Estimated by a model fitted to DFT

Au(111) on CaWO4(112) (scheelite structure) by ML-r2SCAN+rVV10 (remark: this method failed a lab check: a work of adhesion's change between two substrates) → reversible work per unit area to separate the interface into two free surfaces 0.49 J/m²
P63/mmc Ru(0001) on Pm-3m Ca3BiN(100) by ML-r2SCAN+rVV10 (remark: this method failed a lab check: work of separation) → work per unit area to separate the interface into two free surfaces 1.87 J/m²